Estimates, from a fitted model

Columns: ML-estimated band gap [electronvolts]; ML-estimated volume per atom [Å³ per atom]; ML-estimated dielectric constant; ML-estimated modulus of rigidity [GPa]; ML-estimated thermal conductivity [W/(m K)]
Na0.2K0.8ErSe2 (sodium potassium erbium selenide): 3.10 27.7 11.3 25.0 2.2
Li2CoSn3Se8 (lithium cobalt tin selenide): 1.03 24.5 13.9 16.3 0.9
Co(CN)2: 3.38 15.60 5.2 20.3 7.1
SrSn0.94Zr0.06O3 (strontium tin zirconium oxide): 4.42 13.11 18.8 87 3.9
LiAg3TiS4 (lithium silver titanium sulfide): 2.07 21.7 7.6 13.2 0.76
Si0.66Ge0.34: 1.03 20.8 12.5 62 77
Cs2Ti3ZnSe8 (cesium titanium zinc selenide): 0.87 28.5 15.2 13.4 0.62
Cu0.95Fe0.05P2Se: 1.31 19.70 13.0 30.6 3.3
Zr0.95Hf0.05Se2 (zirconium hafnium selenide): 1.10 25.1 39.9 23.5 5.1
BaPr2Cd0.03Zn0.97S5: 2.57 23.5 19.5 33.4 0.9
K2V4SnGe3S14: 1.46 22.6 12.2 17.2 1.1
KYGe0.75Si0.25S4: 3.25 24.7 10.5 16.0 1.4
B0.6C0.4: 2.38 7.71 9.2 174 65
Te0.92Se0.08I4: 1.27 42.6 8.9 5.6 0.47
Sn0.58Sc0.42O2: 4.37 11.72 15.3 96 17
Rb2NaFeI6 (rubidium sodium iron iodide): 1.76 40.2 7.3 5.5 0.59
Ni6Ga2SiTe11: 0.34 22.8 16.5 23.4 2.0
TlCuAsSe3: 1.11 25.0 18.8 12.1 0.61
ZrLi2PbS4: 1.86 20.4 53 29.7 1.1
Zr0.7Ta1.3N3.03O0.12: 1.72 11.21 58 114 5.2
Ag2CdSiS4: 2.72 21.9 8.6 17.5 0.56
Cu2Ga2SnS6: 1.65 20.4 10.7 27.3 2.0
TiCdO2.97Se0.03: 3.60 11.61 40.8 62 3.1
K2Bi3SbO8: 2.66 16.95 22.0 28.4 1.1
Sn0.06Fe0.94SbO4: 2.63 11.00 16.9 97 14
Tl1.94K0.06Hg3Te4 (thallium potassium mercury telluride): 0.94 31.5 30.2 10.7 0.36
In8S2.5Te12.5 (#15): 1.09 32.0 22.0 13.4 0.62
SrI0.6Cl1.4: 6.19 30.2 8.4 14.6 0.9
Mg0.75Al1.5V0.06Fe0.69O4: 2.53 9.81 11.6 87 7.7
CsGdSe2 (cesium gadolinium selenide): 3.07 32.8 11.7 21.7 1.4
NaH0.94F0.06: 5.68 14.04 7.5 18.6 6.1
In1.2Al0.8S3 (indium aluminum sulfide) (#166): 2.48 21.5 14.9 26.7 1.5